Every entry in this file is a machine-learned estimate of what the listed functional would return, not a calculated or measured result. Some random noise has been added.

In the ML-r2SCAN description of one Ta atom in an interstitial position placed at the CoSi (FeSi type)-on-Ge(111) interface (remark: an idealized interface), the segregation energy per dopant atom is -3.1 eV.
The predicted defect-pair binding energy (all species neutral, positive for attraction) for a complex of Sb at a site normally held by O and Zr at a site normally held by Al at nearest-neighbour separation in Al2O3 (R-3c), using ML-HSE06, is 3.8 eV.
If ML-r2SCAN is used for substitutional C at an interface site in the Ti/Ge(110) stack (remark: an idealized interface), the resulting bulk-to-interface transfer energy (dopant energy at the best interface site minus that in the semiconductor) is -1.95 eV.
Method: ML-r2SCAN+rVV10; property: relaxed work of separation (cost per unit area of detaching the film, with the impurity on the more favourable face); structure: Ga2O3(010) (β-gallia structure) covered first with O at an areal density of 13.1 nm^-2 and then with Cu(111) (remark: this method failed a lab check: a work of adhesion's change between two substrates); value: 1.19 J/m2.
We consider an interstitial Co atom at the interface of Si(110) with an overlayer of PtTe2 (remark: an idealized interface), for which the ML-r2SCAN segregation energy (negative when the best interface site is more stable than a site inside the semiconductor) is -1.4 eV.
Based on ML-HSE06, the binding energy (cost of moving the two defects far apart, all species neutral) for the Zn_Ge substitutional defect paired with substitutional Si at nearest-neighbour distance in germanium is estimated at -0.02 eV.
If ML-HSE06 is used for germanium containing one Ta atom in an interstitial position attached to the dopant-decorated vacancy Se2V (remark: all defects neutral), the resulting interstitial-to-cluster binding energy is 2.4 eV.
The ML-HSE06 pair binding energy (neutral charge states, negative if unbound) for the nearest-neighbour pair of a single O vacancy and a single F interstitial in rock-salt MgO is 8.78 eV.
The table lists the ML-HSE06 binding energy of the added interstitial for a complex of one vacancy and one Sn on adjoining lattice sites in Ge with interstitial N attached (remark: all defects neutral) as 3.03 eV.
